Surrogate-model predictions

When Pm-3m TbZn(110) on Pbcn Rh2O3(001) is calculated with estimated r²SCAN+rVV10 (remark: this method failed a lab check: work of separation), the work of separation is 4.51 J/m².

When I4/mmm WSi2(001) on P213 RuSi(100) is calculated with estimated r²SCAN+rVV10 (remark: this method failed a lab check: work of separation), the work of separation is 4.42 J/m².